Estimated by a model fitted to DFT

With ML-estimated r2SCAN+rVV10, we obtain for P63/mmc AuSn(10-10) on Fm-3m Ca(100) a work of separation of 2.22 J/m².
Calculations on Fd-3m HfMo2(111) on C2/m Pt3Si(110) with ML-estimated r2SCAN+rVV10 yield a work of separation of 5.47 J/m².
Calculations on I-42m V3S(110) on Fm-3m Yb(111) with ML-estimated r2SCAN+rVV10 yield a work of separation of 1.99 J/m².
With ML-estimated r2SCAN+rVV10, we obtain for Pbcn W2C (010) covered by Pmmn TaNi3 (010) a work of separation of 5.27 J/m².
Calculations on R-3 Ba2BiSbO6 (10-14) covered by Pm-3m BaSnO3 (100) with ML-estimated r2SCAN+rVV10 yield a work of separation of 1.46 J/m².
Calculations on Cmcm ZrTe5(021) on Fm-3m KBr(110) with ML-estimated r2SCAN+rVV10 (remark: this method failed a lab check: work of separation) yield a work of separation of 0.18 J/m².
With ML-estimated r2SCAN+rVV10, we obtain for P6422 TaSi2 (10-10) covered by P63/mmc Ti3AlC2 (0001) a work of separation of 3.98 J/m².
With ML-estimated r2SCAN+rVV10, we obtain for I4/mmm Ba2HfS4 (110) covered by P42/mnm IrO2 (100) (remark: this method failed a lab check: work of separation) a work of separation of 1.61 J/m².
Calculations on Cmcm Pd3S (001) covered by Fd-3m YIr2 (111) with ML-estimated r2SCAN+rVV10 yield a work of separation of 3.57 J/m².
Calculations on Fm-3m YSe(100) on Pm-3m BaMoO3(111) with ML-estimated r2SCAN+rVV10 yield a work of separation of 1.42 J/m².
With ML-estimated r2SCAN+rVV10, we obtain for Fm-3m BaSe (100) covered by P63mc GaN (10-10) a work of separation of 0.7 J/m².
With ML-estimated r2SCAN+rVV10, we obtain for Pm-3m ZrIr3 (111) covered by Pm-3m LaCd (100) a work of separation of 3.39 J/m².